Machine-learning estimates, not calculations

Compound	Method	Remark	Work of separation [J/m2]
α-ThSiO$_{4}$(100)/orthorhombic Ag$_{2}$GeS$_{3}$(110) stack	estimated r²SCAN+rVV10	-	0.76
cubic YPt$_{3}$(100)/hexagonal Mg(0001) stack	estimated r²SCAN+rVV10	-	4.14
cubic V$_{3}$Sn(100)/cubic LaNi$_{2}$(110) stack	estimated r²SCAN+rVV10	-	3.19
hexagonal Mn$_{5}$Ge$_{3}$(10-10)/hexagonal WC(10-10) stack	estimated r²SCAN+rVV10	-	3.2
Bi(0001)/V$_{2}$C(110) interface	estimated r²SCAN+rVV10	this method has passed no lab check, and failed one on pairs that react	2.04
P4/nmm ZrS(001) on P21 HfZrO4(001) [ferroelectric hafnia (100)]	estimated r²SCAN+rVV10	this method failed a lab check: work of separation	1.87
P4/mmm Sr2Nb5O9(001) on P21/c NdSe2(100)	estimated r²SCAN+rVV10	this method failed a lab check: work of separation	1.4
Pm-3m ScPt(110) on P-3m1 CaMg2Sb2(0001)	estimated r²SCAN+rVV10	this method failed a lab check: work of separation	1.37
Pnma MoGe2(001) on F-43m ZnSe(110)	estimated r²SCAN+rVV10	this method failed a lab check: work of separation	1.03
monoclinic TaSb$_{2}$(20-1)/C15 YRh$_{2}$(110) stack	estimated r²SCAN+rVV10	-	2.97
hexagonal WN(0001)/hexagonal WC(10-11) stack	estimated r²SCAN+rVV10	-	6.11
V(110)/CaWO$_{4}$(001) interface	estimated r²SCAN+rVV10	this method failed a lab check: a work of adhesion's change between two substrates	2.21
orthorhombic IrGe(001)/rock-salt PaN(100) stack	estimated r²SCAN+rVV10	-	2.77
L21 Co$_{2}$MnGe(111)/hexagonal Ta$_{2}$AlC(0001) stack	estimated r²SCAN+rVV10	-	5.38
R-3 Ba2BiSbO6(01-12) on P-3m1 Mg3Sb2(10-11)	estimated r²SCAN+rVV10	-	1.05
Co(0001)/Nb$_{2}$C(0001) interface	estimated r²SCAN+rVV10	this method has passed no lab check, and failed one on pairs that react	5.18
cubic CsCl(110)/tetragonal LaCuOSe(102) stack	estimated r²SCAN+rVV10	-	0.55
B2 TiRe(100)/orthorhombic PtGeSe(010) stack	estimated r²SCAN+rVV10	this method failed a lab check: work of separation	2.95
Li(110) on Sc2Si2O7(110) (thortveitite structure)	estimated r²SCAN+rVV10	this method failed a lab check: a work of adhesion's change between two substrates	1.08
tetragonal GeO$_{2}$(101)/orthorhombic Ca$_{2}$SiO$_{4}$(110) stack	estimated r²SCAN+rVV10	-	0.64
I4/mcm Mo5Si3(110) on P213 PtAl(110)	estimated r²SCAN+rVV10	-	4.04
cubic La(100)/cubic LaSn$_{3}$(100) stack	estimated r²SCAN+rVV10	-	2.3
orthorhombic IrSi(011)/tetragonal Zr$_{2}$Si(101) stack	estimated r²SCAN+rVV10	-	3.92
rhombohedral Pt$_{3}$Te$_{4}$(0001)/α-ZnAl$_{2}$S$_{4}$(110) stack	estimated r²SCAN+rVV10	this method failed a lab check: work of separation	0.26